Output of a DFT surrogate (not simulated directly)

With ML-r2SCAN+U, we obtain for Sr₃Cu₇Ni₈Pt₁₄O₄₆ (P4₂/mmc, no. 131) (remark: without LO-TO splitting) a highest phonon wavenumber at q = 0 (without LO–TO splitting) of 715 1/cm.
Calculations on Li₅₁Mn₇Zn₂N₂₀ (P2/m, no. 10) with ML-r2SCAN+U (remark: without LO-TO splitting) yield a highest phonon wavenumber at q = 0 (without LO–TO splitting) of 866 1/cm.